1. glassy (Nb2O5)0.342(HfO2)0.658: ML-r2SCAN (remark: a learned potential made the glass) static dielectric constant 20.3
2. glassy (B2O3)0.463(Ta2O5)0.19(TiO2)0.347: ML-r2SCAN (remark: a learned potential made the glass) static dielectric constant 10.1
3. glassy (Ga2O3)0.231(HfO2)0.462(La2O3)0.162(Nb2O5)0.146: ML-r2SCAN (remark: a learned potential made the glass) static dielectric constant 18.8
4. amorphous Nb40Ag26Se34: ML-r2SCAN (remark: a learned potential made the glass) static dielectric constant 21.1
5. glassy In12As48S40 (at.%): ML-r2SCAN (remark: a learned potential made the glass) static dielectric constant 14.5
6. glassy (SrO)0.482(HfO2)0.39(MgO)0.103(Al2O3)0.026: ML-r2SCAN (remark: a learned potential made the glass) static dielectric constant 14.2
7. amorphous Hf80Co20 oxide: ML-r2SCAN (remark: a learned potential made the glass) static dielectric constant 18.9
8. amorphous Hf68Si15Mg12Al5 oxynitride with 25% N: ML-r2SCAN (remark: a learned potential made the glass) static dielectric constant 17.5
9. glassy In5As29Se66 (at.%): ML-r2SCAN (remark: a learned potential made the glass) static dielectric constant 12.2
10. glassy (Nb2O5)0.4(ZrO2)0.462(La2O3)0.138: ML-r2SCAN (remark: a learned potential made the glass) static dielectric constant 23.4
11. glassy (Al2O3)0.383(B2O3)0.357(ZrO2)0.261: ML-r2SCAN (remark: a learned potential made the glass) static dielectric constant 8.2
12. glassy (Ga2O3)0.29(SnO2)0.413(HfO2)0.297: ML-r2SCAN (remark: a learned potential made the glass) static dielectric constant 14.2
13. glassy (GeO2)0.426(SiO2)0.391(Al2O3)0.183: ML-r2SCAN (remark: a learned potential made the glass) static dielectric constant 5.65
14. amorphous Bi52Al31Zn17 oxide: ML-r2SCAN (remark: a learned potential made the glass) static dielectric constant 18.5
15. glassy Al48Te38S14 (at.%): ML-r2SCAN (remark: a learned potential made the glass) static dielectric constant 11.7
16. amorphous Hf95Al5 oxynitride with 70% N: ML-r2SCAN (remark: a learned potential made the glass) static dielectric constant 25.5